## amorphous Al40Ti30Mg17Si13 oxide
ML-r2SCAN meta-GGA results
remark: a learned potential made the glass
formation energy: -3.1 eV per atom

## H3O8P2Rb3 (space group P1, #1)
ML-HSE06 hybrid DFT results
estimated band gap: 6.7 eV

## CoCs3O4 (space group P213, #198)
ML-r²SCAN+U and HSE06 results
static k value: 9

## Re(0001) (P63/mmc) contact on CaAgAs(10-10) (P-62m)
ML-r²SCAN+rVV10 with HSE06 band edges results
remark: this method failed a lab check
electron Schottky barrier: -0.1 eV

## iridium (space group Fm-3m, #225), dilute Ag solute
ML-r2SCAN meta-GGA results
heat of solution with respect to the pure elemental solute: 1.6 eV

## tetragonal pentavanadium trisilicide
ML-r2SCAN meta-GGA results
ωp: 2.2 eV

## Cu(111) coating on Al-terminated Ta2AlC(0001)
ML-r²SCAN+rVV10 results
remark: this method failed a lab check
work of interfacial separation per unit area: 3.6 J/m2

## O4RhTa (space group I41md, #109)
ML-r2SCAN meta-GGA results
r2SCAN electronic dielectric constant: 7.5

## O14ScTa5(1 0 0) surface (space group C2, #5)
ML-r2SCAN meta-GGA results
ionization potential: 7.5 eV

## gamma-magnesium orthogermanate, neutral vacant Mg site (Va_Mg), Mg-rich limit
ML-r2SCAN meta-GGA results
ΔEf: 9.9 eV

## non-crystalline titanium hafnium oxide (Hf/(Ti+Hf) = 0.33)
ML-r²SCAN with HSE06's shift results
remark: a learned potential made the glass; this method failed a lab check
estimated Tauc bandgap Eg: 4.1 eV

## CdFPRu (space group P4/nmm, #129)
ML-HSE06 hybrid DFT results
estimated band gap: 0.0 eV

## non-crystalline NbYOx (Nb:Y = 75:25)
ML-r²SCAN with HSE06's shift results
remark: a learned potential made the glass; this method failed a lab check
estimated Tauc bandgap Eg: 4.3 eV

## P6/mmm YSi2(11-20) on P-3m1 CaCd2P2(0001)
ML-r²SCAN+rVV10 with HSE06 band edges results
remark: this method failed a lab check
electron Schottky barrier: 1.0 eV

## Al2S4Sn (space group Cccm, #66)
ML-HSE06 hybrid DFT results
electronic dielectric constant: 6.6

## junction between Ba0.5Pb0.5TiO3 and BiGaO3 grown on LaAl0.5Ga0.5O3(001)
an ML model of a dielectric-dependent hybrid + spin-orbit coupling results
remark: this method failed a lab check
barrier height for holes going from the first layer to the second layer: 0.1 eV

## Na2HgO2(110) (I4/mmm) on CsPbBr3(010) (Pnma)
ML-r²SCAN+rVV10 with HSE06 band edges results
barrier height for holes going from the film to the substrate: -1.4 eV

## elemental bismuth-II, dilute Sc solute
ML-r²SCAN+rVV10 results
heat of solution with respect to the pure elemental solute: -0.6 eV

## Y2Rh5P2 (space group P4/mmm)
ML-r2SCAN meta-GGA results
estimated band gap: 0.0 eV

## NbTa2V6 (space group F222, #22)
ML-r2SCAN meta-GGA results
shear modulus G: 54 GPa

## C16H30N4O2S2(0 0 1) surface (space group P-1, #2), from the bulk band edges
ML-HSE06 hybrid DFT results
ionization potential: 5.4 eV

## ordered BaGe1.5Si0.5 (space group P-3m1, #164)
ML-r²SCAN+rVV10 results
shear modulus G: 32 GPa

## Ag2La4Pd3Sc3Si8 (space group I4/mmm, #139)
ML-r2SCAN meta-GGA results
shear modulus G: 56 GPa

## Pd2RhS (space group P-6m2)
ML-DFT (PBEsol) results
shear modulus G: 42 GPa

## non-crystalline Ag–Ge–Se–S (8 at.% Ag, 41 at.% Ge, 25 at.% Se and 26 at.% S)
ML-r²SCAN with HSE06's shift results
remark: a learned potential made the glass; this method failed a lab check
estimated Tauc bandgap Eg: 1.0 eV

## Ca2GaS5Sc (space group Cmc21, #36)
ML-r2SCAN meta-GGA results
hole effective mass: 1.2 m0

## As2Ga4O9 (space group Pbam, #55)
ML-r2SCAN meta-GGA results
Tr(κL)/3 of the isotopically pure material at 300 K (BTE, r2SCAN functional): 6 W/mK

## AlCu2GaO4(10-10) surface (space group P-3m1, #164), from the bulk band edges
ML-r2SCAN meta-GGA results
ionization potential: 5.2 eV

## K2O6PTa (space group R3, #146)
ML-r2SCAN meta-GGA results
r2SCAN electronic dielectric constant: 3.0

## Cu3RuS2Se2 (space group C2, #5)
ML-r2SCAN meta-GGA results
remark: without LO-TO splitting
highest phonon wavenumber at q = 0 (without LO–TO splitting): 361 cm⁻¹

## NbP(001) (I41md) contact on AlInN2(100) (Pmc21) [wurtzite (11-20)]
ML-r²SCAN+rVV10 with HSE06 band edges results
remark: this method failed a lab check
electron Schottky barrier: 0.4 eV

## AsSSrTeZr4(20-21) surface (space group P63/mmc, #194)
ML-r2SCAN meta-GGA results
surface formation energy: 1.1 J/m2